Estimates for ideal, clean interfaces

{"formula": "I4/mmm Y2BiO2(103) on P4/mmm MnIr(110)", "xc": "estimated r2SCAN+rVV10", "work of separation (WoS) [J/m²]": 2.2}
{"formula": "film of Pt(001) on TiSi(110) (FeB type)", "xc": "estimated r2SCAN+rVV10", "remark": "this method has passed no lab check, and failed one on pairs that react", "interfacial cleavage energy [J/m²]": 4.7}
{"formula": "LaOF(100) [P4/nmm] on a SiC(110) [F-43m] substrate", "xc": "estimated r2SCAN+rVV10", "work of separation (WoS) [J/m²]": 1.3}
{"formula": "film of Rh(111) on Si3N4(10−10) (α-silicon nitride structure)", "xc": "estimated r2SCAN+rVV10", "remark": "this method failed its lab check", "interfacial cleavage energy [J/m²]": 2.8}
{"formula": "YIr2(110) [Fd-3m] on a LaGaO3(001) [Pnma] substrate", "xc": "estimated r2SCAN+rVV10", "remark": "this method failed a lab check: work of separation", "work of separation (WoS) [J/m²]": 2.5}
{"formula": "ZrB12(100) [Fm-3m] on a BaSe(100) [Fm-3m] substrate", "xc": "estimated r2SCAN+rVV10", "remark": "this method failed a lab check: work of separation", "work of separation (WoS) [J/m²]": 1}
{"formula": "BaF2(110) [Fm-3m] on an InN(11-20) [P6_3mc] substrate", "xc": "estimated r2SCAN+rVV10", "work of separation (WoS) [J/m²]": 0.8}
{"formula": "Pt(100) [Fm-3m] on a Co(10-10) [P6_3/mmc] substrate", "xc": "estimated r2SCAN+rVV10", "work of separation (WoS) [J/m²]": 4.4}
{"formula": "BiTaO4(110) [Pnna] on a BaAgSb(10-12) [P6_3/mmc] substrate", "xc": "estimated r2SCAN+rVV10", "work of separation (WoS) [J/m²]": 1.4}
{"formula": "ZnIn2Se4(100) [I-4] on a KH(100) [Fm-3m] substrate", "xc": "estimated r2SCAN+rVV10", "work of separation (WoS) [J/m²]": 0.2}
{"formula": "film of Ti(0001) on TaC(001) (rock salt type)", "xc": "estimated r2SCAN+rVV10", "remark": "this method has passed no lab check, and failed one on pairs that react", "interfacial cleavage energy [J/m²]": 3.9}
{"formula": "BaMoO4(001) [I4_1/a] on a ZnS(10-10) [P6_3mc] substrate", "xc": "estimated r2SCAN+rVV10", "work of separation (WoS) [J/m²]": 0.6}
{"formula": "Ir(100) [Fm-3m] on a La2O2S(0001) [P-3m1] substrate", "xc": "estimated r2SCAN+rVV10", "remark": "this method failed a lab check: work of separation", "work of separation (WoS) [J/m²]": 1.6}
{"formula": "I4/mmm Pt2Si(101) on I4/mmm TiAl3(101)", "xc": "estimated r2SCAN+rVV10", "work of separation (WoS) [J/m²]": 3.5}
{"formula": "Ni2Si(101) [Pnma] on a CoB(110) [Pnma] substrate", "xc": "estimated r2SCAN+rVV10", "work of separation (WoS) [J/m²]": 4.6}
{"formula": "Fm-3m YSe(100) on I41/amd ZrSiO4(110)", "xc": "estimated r2SCAN+rVV10", "remark": "this method failed a lab check: work of separation", "work of separation (WoS) [J/m²]": 0.9}